Estimates, from a fitted model

For each compound: ML-estimated energy gap [eV]; ML-estimated linear coefficient of thermal expansion [10⁻⁶ K⁻¹]; ML-estimated Debye θ [K]
In1.99Ag0.01S2.99 2.13 11.9 243
Ba0.21Sr1.79ZnWO6 (No. 87) 3.65 11.0 357
RbYSe1.8Ta0.2O6 4.54 21.1 266
Na2Cd3Sn2S8 2.50 12.6 205
Sm0.4La1.6O3 5.09 11.4 359
GeO0.3Se0.7 1.46 13.4 219
YSbSSeO 0.97 13.4 231
Cs0.9Rb0.1ReI3 1.53 29.8 89.9
P42/mnm Ge0.8Sn0.2O2 4.30 5.4 686
Cd3P3Sm 0.89 10.7 272
Sr2V3S2.5Se2.5O18 2.35 13.9 368
BiCoLa2O6 1.31 11.6 332
Ge1.96Si0.04SeS 1.41 13.3 235
La2.2Pr0.8InCuSe7 1.63 11.5 221
MgSi0.8Se0.2O3 6.03 8.9 682
RuO1.8S0.2 1.10 7.4 512
AsO4PbRb 3.89 21.4 228
Ag2Al2S10Sc2Sr3 2.52 12.0 302
Al2Cl2CuH6 (No. 63) 4.11 20.6 273
AgGeLaS4 2.85 11.2 248
CsPbBr1.46Cl1.54 (No. 62) 2.61 29.5 132
Al6Ca10Ge16O51 5.46 7.4 516
AsCdLi 0.60 17.9 299
Na2H6Pt0.9Pd0.1O6 (No. 148) 2.62 24.1 374